compound, theory, remark, ΦBn [eV]
"Pnma PdGe(111)/I4/mcm SrS2(001), fit 3", ML-r2SCAN+rVV10 with HSE06 band edges, this method failed a lab check, 1.8